formula	symmetry	method	me* [m0]
tetragonal Sr₅OSe₄	I4/m, #87	ML-r2SCAN+rVV10	0.46
La3Y5O12	P1	ML-r2SCAN meta-GGA	0.65
triclinic Ba₄GeN₄	P1̄, #2	ML-r2SCAN meta-GGA	0.69
monoclinic C₆H₁₂MnN₈O₂	C2/c, #15	ML-r2SCAN meta-GGA	7.8
tetragonal rubidium strontium tantalum oxide Rb₂SrTa₂O₇	I4/mmm, #139	ML-r2SCAN meta-GGA	0.49
Rb4LiSn2VO7	R3m	ML-r2SCAN+rVV10	4.2
Ca5MgTe6	C2/m	ML-r2SCAN+rVV10	0.38
orthorhombic Ca₂VO₄Cl	Pbcm, #57	ML-r2SCAN meta-GGA	5.7